an ML model of a learned potential gives amorphous La72Si20Ta8 oxide a density of 5.8 g/cc.